Output of a DFT surrogate for real and hypothetical materials

* Ir<sub>2</sub>Y<sub>2</sub>Sr<sub>2</sub>O<sub>9</sub> (space group P321): ML-PBEsol+U (remark: without LO-TO splitting) highest zone-center phonon frequency 683 cm⁻¹
* cubic cobalt disilicide (110) on hexagonal molybdenum ditelluride (0001): ML-r²SCAN+rVV10 with HSE06 band edges (remark: this method failed a lab check) electron barrier 0.47 eV
* titanium aluminide (101)/lithium gallate (010) interface: ML-r²SCAN+rVV10 with HSE06 band edges electron barrier 0.81 eV
* amorphous SiO<sub>2</sub>/HfO<sub>2</sub> with a mixed-oxide dipole layer (75% P, 25% B): ML-r2SCAN (remark: a learned potential made the glass; this method failed a lab check; the HfO2 is largely crystalline) threshold shift -0.428 V
* MgS<sub>2</sub> (space group Pa-3), V<sub>Mg</sub><sup>×</sup>, magnesium-rich environment: ML-r²SCAN+rVV10 formation energy 5.78 eV
* GaSbPtPb<sub>2</sub>Cl<sub>12</sub> (space group P3): ML-HSE06 electronic permittivity 3.88
* Ta<sub>3</sub>Li<sub>3</sub>TeO<sub>12</sub> (space group R3): ML-r2SCAN static dielectric constant 37.5
* LiAsSeS (space group Pm), (010) surface: ML-r²SCAN+D3 surface energy 0.27 J/m²
* Rb2SrCaCl6 (space group P21/c): ML-r²SCAN+rVV10 hole mass 10.2 m_e
* Rb2Mn3Te4 (space group Ibam): ML-r²SCAN+rVV10 and HSE06 electronic permittivity 5.13
* CaPoO<sub>3</sub> (space group R-3): ML-r2SCAN electronic permittivity by r2SCAN 4.60
* GaMg<sub>2</sub>Ti<sub>3</sub>(201) surface (space group Cmmm): ML-PBEsol work function 4.03 eV